Calculated results with some random noise added

- 4H-SiC (P63mc), Be on Si's site next to Sc on Si's site: approximate HSE06 hybrid DFT (remark: Be_Si–Sc_Si can rearrange into a lower defect) binding energy (positive if they attract) (Be_Si(-1) + Sc_Si(0) → Be_Si–Sc_Si(-1)) 1.03 eV
- baddeleyite-type hafnium dioxide, La–H defect pair (La_{Hf}–Hᵢ): approximate HSE06 hybrid DFT binding energy (positive if they attract) (La_Hf(-1) + H_i(-1) → La_Hf–H_i(-2)) 0.24 eV
- monoclinic zirconium oxide, Ca–Sr defect pair (Ca_{Zr}–Sr_{Zr}): approximate HSE06 hybrid DFT binding energy (positive if they attract) (Fermi level at mid-gap) -0.54 eV
- wurtzite GaN (P63mc), C on Ga's site next to a vacancy of Ga: approximate HSE06 hybrid DFT binding energy (positive if they attract) (C_Ga(+1) + v_Ga(-3) → C_Ga–v_Ga(-2)) 2.79 eV
- HfZrO4 (Pc), La on Hf's site next to N on O's site, an ordered alloy: approximate HSE06 hybrid DFT binding energy (positive if they attract) (between neutral defects) 1.58 eV
- diamond cubic Si (Fd-3m), Au on Si's site next to Sn on Si's site: approximate HSE06 hybrid DFT binding energy (positive if they attract) (Au_Si(+1) + Sn_Si(0) → Au_Si–Sn_Si(+1)) -0.43 eV
- wurtzite AlN (P63mc), Ga on Al's site next to Zr on Al's site: approximate HSE06 hybrid DFT binding energy (positive if they attract) (Ga_Al(0) + Zr_Al(-1) → Ga_Al–Zr_Al(-1)) 0 eV
- α-quartz silicon dioxide, Al–vacancy defect pair (Al_{Si}–V_{O}): approximate HSE06 hybrid DFT binding energy (positive if they attract) (between neutral defects) 2.38 eV